Estimated by a model fitted to DFT

tetragonal Ca2ZnN2(001) grown on monoclinic HfZrO4(001) [ferroelectric hafnia (100)] by estimated r2SCAN+rVV10 → work of separation 1.5 J/m²
R-3m SmSI(0001) on Fm-3m CaF2(111) by estimated r2SCAN+rVV10 → work of separation 0.2 J/m²
ZnTiO3(10−14)–Ag(001) interface by estimated r2SCAN+rVV10 (remark: this method failed a lab check: a work of adhesion's change between two substrates) → work of separation 0.8 J/m²
orthorhombic V6Si5(110) grown on rhombohedral ZnGeO3(0001) by estimated r2SCAN+rVV10 (remark: this method failed a lab check: work of separation) → work of separation 1.3 J/m²
R-3m Y2C(0001) on I41/a BaWO4(101) by estimated r2SCAN+rVV10 (remark: this method failed a lab check: work of separation) → work of separation 0.9 J/m²
orthorhombic V2B3(010) grown on tetragonal Cu2CdSiTe4(001) by estimated r2SCAN+rVV10 (remark: this method failed a lab check: work of separation) → work of separation 2 J/m²
L12 HfIr3(111) grown on tetragonal TiAl(101) by estimated r2SCAN+rVV10 → work of separation 5.5 J/m²
hexagonal LiPd(10-10) grown on B1 KI(100) by estimated r2SCAN+rVV10 (remark: this method failed a lab check: work of separation) → work of separation 0.7 J/m²